Estimates, from a fitted model

For each compound: ML-estimated highest optical mode frequency [cm⁻¹]; ML-estimated Debye temperature Θ_D [K]
Ba2SiGe2: 370 224
monoclinic BaGa2Mn2O8 (C2/c, #15): 820 381
La3Bi2Ga3O12: 750 351
HfTeO4: 840 298
Cu1.176Au0.784S: 360 159
Mn(SeO2)2: 800 280
Sr4YFeO7: 610 428
Ca2CuSO6: 1200 429